Estimates for ideal, clean interfaces

Calculations on orthorhombic Y3Ge5(010) on chalcopyrite CuBS2(101) with estimated r2SCAN+rVV10 (remark: this method failed a lab check: work of separation) yield an ideal work of separation of 1.4 J m-2.
With estimated r2SCAN+rVV10, we obtain for trigonal TiTe2(0001) on hexagonal TaS2(0001) an ideal work of separation of 0.3 J m-2.
With estimated r2SCAN+rVV10, we obtain for tetragonal Fe2B(101) on monoclinic HgCdO2(100) (remark: this method failed a lab check: work of separation) an ideal work of separation of 1.9 J m-2.
Calculations on P4/mbm Mo3B2(100) on P3121 IrGe4(10-11) with estimated r2SCAN+rVV10 yield an ideal work of separation of 3.6 J m-2.
Calculations on P213 CoSi(110) on Fm-3m PaN(100) with estimated r2SCAN+rVV10 yield an ideal work of separation of 2.3 J m-2.
With estimated r2SCAN+rVV10, we obtain for Fe(110) on top of rutile-type GeO2(101) (remark: this method failed a lab check: a work of adhesion's change between two substrates) an ideal work of separation of 2.5 J m-2.
Calculations on monoclinic TaTe2(20-1) on cubic Laves phase ZrW2(100) with estimated r2SCAN+rVV10 yield an ideal work of separation of 2 J m-2.
With estimated r2SCAN+rVV10, we obtain for trirutile-type MgTa2O6(100) on tetragonal NiF2(100) an ideal work of separation of 2.4 J m-2.